Al0.5625Ga0.4375P/In0.75Ga0.25P on Zn0.6875Cd0.3125Se(001) by ML-HSE06 with spin–orbit coupling (remark: this method failed a lab check) → barrier height for electrons going from the first layer to the second layer 0.0 eV
GaAs/In0.125Ga0.875As0.6875P0.3125 heterojunction, strained to Al0.6875Ga0.3125P (110) by ML-HSE06 with spin–orbit coupling (remark: this method failed a lab check) → barrier height for electrons going from the first layer to the second layer 0.0 eV
InP/Hg0.4375Cd0.25Mg0.3125S0.875Se0.125 heterojunction, strained to Zn0.375Cd0.625Se (001) by ML-HSE06 with spin–orbit coupling (remark: this method failed a lab check) → barrier height for electrons going from the first layer to the second layer -0.4 eV
Al0.25Ga0.75As/MgS heterojunction, strained to GaAs (001) by ML-HSE06 with spin–orbit coupling (remark: this method failed a lab check) → barrier height for electrons going from the first layer to the second layer 0.3 eV